Estimated by a model fitted to DFT

Fm-3m ScS(100) on Pcca BiGaO3(001) | ML-estimated r²SCAN+rVV10 (remark: this method failed a lab check: work of separation) | work of separation 1.28 J/m²
P21212 Pd7Se4(010) on Pnnm CrB4(001) | ML-estimated r²SCAN+rVV10 | work of separation 3.06 J/m²
Ti6Ge5 (010) covered by NiGe (101) | ML-estimated r²SCAN+rVV10 | work of separation 3.08 J/m²
Ca3BiN (110) covered by Y2C (10-14) | ML-estimated r²SCAN+rVV10 (remark: this method failed a lab check: work of separation) | work of separation 0.78 J/m²
Ba2ZnBi2 (110) covered by Tl (10-10) | ML-estimated r²SCAN+rVV10 (remark: this method failed a lab check: work of separation) | work of separation 0.65 J/m²
PrB6 (111) covered by Al (100) | ML-estimated r²SCAN+rVV10 | work of separation 1.41 J/m²
Ta3Al2C (100) covered by Al (110) | ML-estimated r²SCAN+rVV10 | work of separation 3.51 J/m²
Mo2N (001) covered by NdGa2 (10-12) | ML-estimated r²SCAN+rVV10 | work of separation 2.72 J/m²
Hf (0001)–B-terminated VB2 (0001) interface | ML-estimated r²SCAN+rVV10 (remark: this method has passed no lab check, and failed one on pairs that react) | work of separation 7.3 J/m²
ThRh3 (100) covered by K (100) | ML-estimated r²SCAN+rVV10 | work of separation 1.5 J/m²
Rb2ZnCl4 (001) covered by Bi (01-12) | ML-estimated r²SCAN+rVV10 (remark: this method failed a lab check: work of separation) | work of separation 0.19 J/m²
MgGeAs2 (100) covered by V2Se9 (110) | ML-estimated r²SCAN+rVV10 | work of separation 0.79 J/m²